Task: estimate the ML-DFT-r2SCAN result for crystalline Cd3YC4 on amorphous ZrO2 with 4.5 O/nm² between them (remark: a learned potential made the glass; this method failed a lab check).
Answer: effective work function 3.90 eV

Q: What does ML-DFT-r2SCAN give for RhW on top of amorphous HfSiO4 (remark: a learned potential made the glass; this method failed a lab check)?
A: The effective work function is 4.54 eV.

Task: estimate the ML-r2SCAN+rVV10 result for glassy HfO2-Na2O (molar ratio 81.7:18.3) (remark: a learned potential made the glass).
Answer: density 7.85 g/cm³

Task: estimate the ML model of a learned potential result for glassy Se78As17Ge5.
Answer: density 4.13 g/cm³